Estimates, from a fitted model

# ML-estimated in-plane lattice constant [angstroms]; ML-estimated average atomic volume [Å^3]; ML-estimated bulk modulus [GPa]; ML-estimated thermal conductivity [W/mK]
Sc2SeO6 (P321) 5.340 11.4 156 6.0
SrNi2Nb2O8 (R-3) 5.160 11.8 129 2.3
Ta3Ti (Fm-3m) 4.065 17.9 164 23
Cd0.97Mn0.03SnAs2 (I-42d) 6.201 28 59 5.2
Co21.9Ga1.1B6 (Fm-3m) 10.59 9.9 235 11
Ba0.71Eu0.29Ge3Pt (I4mm) 5.428 21 85 13
BiFPbSe3Sr (P4/nmm) 4.375 26 44.7 0.70
K2CuPbO12Cl6 (Fm-3) 9.99 16.7 23.7 1.1
Co19.9Sn3.1B6 (Fm-3m) 8.61 10.5 219 12
Pd0.5W0.5 (Fm-3m) 2.992 15.0 266 43
NiO0.94Te0.06 (R-3m) 4.042 9.6 182 14
La3AgGeSe7 (P63) 10.56 26 56 0.74
Mg2AlAgS4 (I-42m) 5.616 22 65 1.5
La0.9Sr0.1Rh4Sb9In3 (Im-3) 9.31 23 97 2.9
Na3P3Zn4H12O19 (R3c) 10.05 10.1 44.8 1.2
Cs0.25Rb0.75GeBr3 (R3m) 9.00 35 12.4 0.44
K2SbCl6 (I41/amd) 9.91 28 15.2 0.8
GdZnPS (R-3m) 4.056 21 77 2.6
MnHg(ClCN)4 (I-4) 11.38 21 14.5 1.4
tungsten oxytetrabromide (I4) 8.74 27 15.9 1.0
TbPt2B2C (I4/mmm) 3.744 12.8 219 14
Cr2.62V0.38Ga (Pm-3n) 5.597 12.8 150 8
SmMg2Sn2 (P-3m1) 4.652 26 48.6 16
La4MgNi (F-43m) 13.90 30 37.9 0.75